formula & method & remark & result \\
\hline
InxGa1−xP (x = 0.5)/Al0.1875Ga0.8125As0.75Sb0.25 on a (001) GaAs substrate & ML-HSE06 + spin-orbit coupling & this method failed a lab check & VBM of In0.5Ga0.5P relative to Al0.1875Ga0.8125As0.75Sb0.25 -0.77 eV \\
magnesium telluride/Hg0.4375Cd0.5625S0.375Te0.625 on a (001) InAs0.625Sb0.375 substrate & ML-HSE06 + spin-orbit coupling & this method failed a lab check & VBM of MgTe relative to Hg0.4375Cd0.5625S0.375Te0.625 -0.58 eV \\
InxAl1−xSb (x = 0.25)/In0.25Al0.375Ga0.375Sb on a (001) InAs0.4375Sb0.5625 substrate & ML-HSE06 + spin-orbit coupling & this method failed a lab check & VBM of In0.25Al0.75Sb relative to In0.25Al0.375Ga0.375Sb -0.20 eV \\
In0.5Ga0.5As/InAs0.1875P0.8125 on In0.2Ga0.8As(001) & ML-HSE06 + spin-orbit coupling & this method failed a lab check & VBM of In0.5Ga0.5As relative to InAs0.1875P0.8125 0.31 eV \\
Al0.125Ga0.875Sb/AlAs0.25Sb0.75 on AlAs0.875Sb0.125(001) & ML-HSE06 + spin-orbit coupling & this method failed a lab check & VBM of Al0.125Ga0.875Sb relative to AlAs0.25Sb0.75 0.63 eV \\
AlxGa1−xAs (x = 0.75)/InxGa1−xP (x = 0.625) on a (001) GaAs substrate & ML-HSE06 + spin-orbit coupling & this method failed a lab check & VBM of Al0.75Ga0.25As relative to In0.625Ga0.375P 0.01 eV \\
InxGa1−xSb (x = 0.3125)/In0.5625Al0.4375As0.75Sb0.25 on a (001) AlP0.625Sb0.375 substrate & ML-HSE06 + spin-orbit coupling & this method failed a lab check & VBM of In0.3125Ga0.6875Sb relative to In0.5625Al0.4375As0.75Sb0.25 0.88 eV \\
AlxGa1−xAs (x = 0.6875)/Al0.0625Ga0.9375As0.9375Sb0.0625 on a (001) GaAs substrate & ML-HSE06 + spin-orbit coupling & this method failed a lab check & VBM of Al0.6875Ga0.3125As relative to Al0.0625Ga0.9375As0.9375Sb0.0625 -0.48 eV \\